{"formula": "diamond(110) covered by YB12", "xc": "ML-r2SCAN meta-GGA", "interface energy [J/m2]": 3.53}
{"formula": "GaAs(001) covered by NbNi3", "xc": "ML-r2SCAN meta-GGA", "interface energy [J/m2]": 1.01}
{"formula": "AlGaAs2(001) covered by TiCu", "xc": "ML-r2SCAN meta-GGA", "interface energy [J/m2]": -0.03}
{"formula": "LaGe on Ge(110)", "xc": "ML-r2SCAN meta-GGA", "interface energy [J/m2]": 0.36}
{"formula": "Nb2AlC on SiGe(110)", "xc": "ML-r2SCAN meta-GGA", "interface energy [J/m2]": 0.43}
{"formula": "AlSb(001) covered by ScAs", "xc": "ML-r2SCAN meta-GGA", "interface energy [J/m2]": 0.92}
{"formula": "ZnS(110) covered by ScPt", "xc": "ML-r2SCAN meta-GGA", "interface energy [J/m2]": -0.30}
{"formula": "CdS(0001) covered by TaNi2Ga", "xc": "ML-r2SCAN meta-GGA", "interface energy [J/m2]": 0.42}
{"formula": "La2Ni3 on 4H-SiC(0001)", "xc": "ML-r2SCAN meta-GGA", "interface energy [J/m2]": 0.98}
{"formula": "InGaAs2(110) covered by NbSi2", "xc": "ML-r2SCAN meta-GGA", "interface energy [J/m2]": 1.44}
{"formula": "ZnSe(001) covered by ZrNi2Ga", "xc": "ML-r2SCAN meta-GGA", "interface energy [J/m2]": 0.00}
{"formula": "4H-SiC(0001) covered by Ag", "xc": "ML-r2SCAN meta-GGA", "interface energy [J/m2]": 2.07}
{"formula": "HfC on AlN(0001)", "xc": "ML-r2SCAN meta-GGA", "interface energy [J/m2]": 1.73}
{"formula": "Ta2C on AlGaSb2(001)", "xc": "ML-r2SCAN meta-GGA", "interface energy [J/m2]": 1.42}
{"formula": "Ni3Si on GaAs(001)", "xc": "ML-r2SCAN meta-GGA", "interface energy [J/m2]": 1.31}
{"formula": "diamond(110) covered by RuO2", "xc": "ML-r2SCAN meta-GGA", "interface energy [J/m2]": 3.04}
{"formula": "N-terminated diamond(111) covered by V2C", "xc": "ML-r2SCAN meta-GGA", "interface energy [J/m2]": 4.55}
{"formula": "SiGe(110) covered by NiAs", "xc": "ML-r2SCAN meta-GGA", "interface energy [J/m2]": 0.73}
{"formula": "BP(001) covered by Cu", "xc": "ML-r2SCAN meta-GGA", "interface energy [J/m2]": 1.34}
{"formula": "Cr on ZnTe(001)", "xc": "ML-r2SCAN meta-GGA", "interface energy [J/m2]": 1.99}
{"formula": "InP(001) covered by Ag3Sn", "xc": "ML-r2SCAN meta-GGA", "interface energy [J/m2]": 0.62}
{"formula": "c-BN(001) covered by Nb2Se3", "xc": "ML-r2SCAN meta-GGA", "interface energy [J/m2]": 4.06}
{"formula": "AlGaAs2(001) covered by Ti2Ga", "xc": "ML-r2SCAN meta-GGA", "interface energy [J/m2]": 0.44}
{"formula": "AlGaN2(10-10) covered by Ta2Ni", "xc": "ML-r2SCAN meta-GGA", "interface energy [J/m2]": 1.21}
{"formula": "BeTe(110) covered by Ni5Ga3", "xc": "ML-r2SCAN meta-GGA", "interface energy [J/m2]": 1.20}
{"formula": "InP(110) covered by Au2Pb", "xc": "ML-r2SCAN meta-GGA", "interface energy [J/m2]": 0.41}
{"formula": "CdS(0001) covered by Yb3Ge5", "xc": "ML-r2SCAN meta-GGA", "interface energy [J/m2]": -0.94}
{"formula": "GaN(000-1) covered by Y2In", "xc": "ML-r2SCAN meta-GGA", "interface energy [J/m2]": -0.28}
{"formula": "HfC on In2AsP(001)", "xc": "ML-r2SCAN meta-GGA", "interface energy [J/m2]": 0.69}
{"formula": "Ga2AsP(001) covered by HfB2", "xc": "ML-r2SCAN meta-GGA", "interface energy [J/m2]": 1.69}
{"formula": "TiTe on GaN(000-1)", "xc": "ML-r2SCAN meta-GGA", "interface energy [J/m2]": -0.86}
{"formula": "BP(001) covered by ScRe2", "xc": "ML-r2SCAN meta-GGA", "interface energy [J/m2]": 0.91}